# ML estimates for possibly hypothetical materials (not calculations)

ML-r²SCAN run on tetragonal Zr2B (I4/mcm, #140) finished: vt = 3.43 km s⁻¹
ML-r²SCAN run on monoclinic Y3Mg7Ir4 (C2/m, #12) finished: vt = 2.14 km s⁻¹
ML-r²SCAN+rVV10 run on monoclinic C6H6CaCl2N4 (P21/c, #14) finished: vt = 2.02 km s⁻¹
ML-r²SCAN run on cubic Th6Mg23C (Fm-3m, #225) finished: vt = 2.61 km s⁻¹
ML-r²SCAN run on tetragonal SrLaCo6Si6Ni6Sn6 (I-4m2, #119) finished: vt = 2.98 km s⁻¹
ML-r²SCAN run on orthorhombic LaMn2C2 (Fddd, #70) finished: vt = 2.76 km s⁻¹
ML-r²SCAN run on tetragonal PtNiRhAs2 (P4/nmm, #129) finished: vt = 1.92 km s⁻¹
ML-r²SCAN run on tetragonal La2Rh3AgSi4 (P-4m2, #115) finished: vt = 2.41 km s⁻¹